Approximate values from a learned model for possibly hypothetical materials (not calculations)

ML-r²SCAN+D4 run on Bi₂Ga₃In₄Te₆S₃ (C2/m) finished: ΔEf = -0.44 eV atom⁻¹
ML-r²SCAN run on TaCoN₂ (R3̄m) finished: ΔEf = -0.59 eV atom⁻¹